crystal; space group; system; theory; remark; result
GeTeS; I2₁2₁2₁, No. 24; N_S center; ML-HSE06; further charges may be stable; trap depth Ec − Et (+1/0) 1.43 eV
CaRh2PbO6; R3; -; ML-r²SCAN; -; maximum k_t² 3.04 %
YPtAs; P6₃/mmc, No. 194; -; ML-r²SCAN; -; ħω_p (intraband, unscreened) 3.04 eV
P-3m1 CaZn2As2(10-11) on R-3m CuGaO2(01-12); -; -; ML-r2SCAN+rVV10 with HSE06 band edges; -; conduction band offset (film relative to the substrate) 0.52 eV
Tb4Rh3Sn; P4/mmm; -; ML-r²SCAN; 4f levels left out; estimated band gap including spin-orbit coupling 0.00 eV
Ag₂InBS₄; I4̄, No. 82; v_Ag center; ML-HSE06; further charges may be stable; trap depth Ec − Et (0/-1) 2.12 eV
Ag₂OsF₇; Pnma, No. 62; -; ML-r²SCAN; -; maximum local magnetic moment 1.35 μB
Mg₅NiPt₆; Immm, No. 71; -; ML-r²SCAN; -; rms electron group velocity at EF 5.78 ×10⁵ m/s
BaCeO₃; Imma, No. 74; -; ML-r2SCAN shifted to the HSE06 gap; -; long-wavelength refractive index 2.07
Ca5Cu; P4/mmm; -; ML-r²SCAN; probably metallic, and in good metals electrons carry most of the heat; minimum lattice thermal conductivity 0.464 W m-1 K-1
MgNd₂PtO₆; P2₁/c, No. 14; T = 300 K; ML-r²SCAN; -; phonon thermal conductivity parallel to c 6.1 W m-1 K-1
C10H8BrN3O2; P-1; -; ML-r2SCAN+rVV10; -; cell volume per atom 10.4 Å³ per atom
MgRuPdSi; F4̄3m, No. 216; -; ML-r²SCAN; -; optical reflectivity R at 650 nm 49.9 %
MgAl₄As₄Se; R3m, No. 160; -; ML-r²SCAN; -; largest phonon band gap 53 cm^-1
La₃Ni₂In₂; C2/m, No. 12; -; ML-r²SCAN; -; average interband contribution to Im(ε) in the 800–2500 nm range 37.5
K2Se3; C2/c; -; ML-r2SCAN+rVV10 shifted to the HSE06 gap; -; estimated optical absorption onset relative to Eg 0.140 eV